Surrogate-model predictions

Calculations on cubic LaMg₂(111) deposited on cubic V(110) with ML-predicted r2SCAN+rVV10 yield a work of separation of 2.71 J/m2.

With ML-predicted r2SCAN+rVV10, we obtain for Pb(001)/molybdenum disilicide-type WSi₂(001) (remark: this method has passed no lab check, and failed one on pairs that react) a work of separation of 1.5 J/m2.

Calculations on cubic PtAl(111) deposited on orthorhombic ZrTe₅(010) with ML-predicted r2SCAN+rVV10 yield a work of separation of 1.19 J/m2.

With ML-predicted r2SCAN+rVV10, we obtain for cubic NdHg(100) deposited on trigonal HfTe₂(0001) a work of separation of 1.41 J/m2.